tetragonal LaTeSb₂ (space group I4/mmm) by ML-r²SCAN → figure of merit ρ0λ 21 ×10⁻¹⁶ Ω m²
monoclinic Ca₄AuGa (space group C2/c) by ML-r²SCAN → figure of merit ρ0λ 27 ×10⁻¹⁶ Ω m²
monoclinic SrAl₆Ge₂IrRh₄ (space group Pm) by ML-r²SCAN → figure of merit ρ0λ 19 ×10⁻¹⁶ Ω m²
hexagonal NbPd₅Ge₆ (space group P6̄m2) by ML-r²SCAN → figure of merit ρ0λ 17 ×10⁻¹⁶ Ω m²
Y7AsSc4 (space group Cm) by ML-r²SCAN → figure of merit ρ0λ 46 ×10⁻¹⁶ Ω m²
rhombohedral Pd₂ScZrS₆ (space group R3) by ML-r²SCAN → figure of merit ρ0λ 37 ×10⁻¹⁶ Ω m²
rhombohedral Y₇ThN₈ (space group R3̄m) by ML-r²SCAN → figure of merit ρ0λ 30 ×10⁻¹⁶ Ω m²
tetragonal Ho₂Ni₄BiSb₃ (space group P4̄m2) by ML-r²SCAN → figure of merit ρ0λ 19 ×10⁻¹⁶ Ω m²
tetragonal BaTi₂Pd₃ (space group P4/mmm) by ML-r²SCAN → figure of merit ρ0λ 15 ×10⁻¹⁶ Ω m²
tetragonal Sc₅Ti₂Cu₂Sn₅Pd₂ (space group I4̄m2) by ML-r²SCAN → figure of merit ρ0λ 45 ×10⁻¹⁶ Ω m²
hexagonal Mo₃GaC₂ (space group P6₃/mmc) by ML-r²SCAN → figure of merit ρ0λ 10 ×10⁻¹⁶ Ω m²
tetragonal VInAl₂ (space group I4̄m2) by ML-r²SCAN → figure of merit ρ0λ 72 ×10⁻¹⁶ Ω m²